Output of a DFT surrogate for possibly hypothetical materials

ML-r²SCAN run on (11-20) B11C12N9 surface (space group P-6m2, no. 187) finished: surface energy σ = 2.92 J m⁻²
ML-r²SCAN run on (22-3) Mo4Ga4Nb4Ti surface (space group C2, no. 5) finished: surface energy σ = 2.46 J m⁻²